formula; symmetry; case; functional; ionization potential (IP) [eV]
rhombohedral yttrium sesquioxide; No. 148; (14-50) facet; ML-r²SCAN; 4.66
Na2CuAs; Cmcm; (100) surface; ML-r²SCAN; 2.34
rhombohedral Sr3GeN3; No. 148; (10-10) facet; ML-r2SCAN+rVV10; 2.65
orthorhombic tantalum(IV) oxide; No. 33; (010) facet; ML-r²SCAN; 4.71